1. Al2ZnGaGe4N9 (space group I-4m2): ML-r2SCAN meta-GGA static dielectric constant ε$_{0}$ 10
2. tetragonal Li$_{2}$TiH$_{6}$ (space group P4$_{2}$/mnm): ML-r²SCAN0 static dielectric constant ε$_{0}$ 11
3. orthorhombic RbPdHBr$_{6}$ (space group Pmm2): ML-r²SCAN and r²SCAN+rVV10 static dielectric constant ε$_{0}$ 8
4. monoclinic LiY$_{4}$P$_{4}$Ru$_{3}$O$_{24}$ (space group P2/c): ML-r2SCAN meta-GGA static dielectric constant ε$_{0}$ 15
5. orthorhombic RbCaZrF$_{7}$ (space group Cmcm): ML-r²SCAN and HSE06 static dielectric constant ε$_{0}$ 8
6. monoclinic Ca$_{2}$VO$_{5}$ (space group P2$_{1}$/c): ML-r2SCAN meta-GGA static dielectric constant ε$_{0}$ 9
7. monoclinic Ag$_{2}$Hg$_{2}$SiS$_{5}$ (space group C2): ML-r²SCAN and r²SCAN+rVV10 static dielectric constant ε$_{0}$ 16
8. trigonal Sr$_{12}$VW$_{2}$O$_{30}$ (space group P-3m1): ML-r²SCAN+U and PBEsol+U static dielectric constant ε$_{0}$ 15